Crystal; Symmetry; Theory; Highest zone-center longitudinal optical phonon frequency [1/cm]
Pu2ZnGaO6; R3; ML-r2SCAN+U; 606
Nd4Y2MnSe7O7; P21/m; ML-r²SCAN; 613
orthorhombic RaCa2Zr2O7; Imm2, No. 44; ML-r²SCAN; 758
orthorhombic FeCo3F8; C222, No. 21; ML-r2SCAN+U; 525
MgWO4; C2/c; ML-r2SCAN+rVV10; 948
P2Se3S3N10F4; P1; ML-r²SCAN; 1378
Bi4WSe4S4; Cmcm; ML-r2SCAN+rVV10; 328
orthorhombic PbGd2NiO5; Immm, No. 71; ML-r2SCAN+U; 693
monoclinic LaYMo2N6; C2/c, No. 15; ML-r²SCAN; 967
orthorhombic HPd2F5; Imma, No. 74; ML-r²SCAN; 2256
orthorhombic Sm4O4Te3; Amm2, No. 38; ML-r²SCAN; 537
orthorhombic CaAg2ZrO4; I222, No. 23; ML-r²SCAN; 675
trigonal MgMn2Sb2; P-3m1, No. 164; ML-r²SCAN; 236
rhombohedral LiZr3TlO9; R-3, No. 148; ML-r²SCAN; 751
La2AlSiTe4; P3; ML-r2SCAN+rVV10; 387
monoclinic BaGdBr5; C2/c, No. 15; ML-r2SCAN+rVV10; 190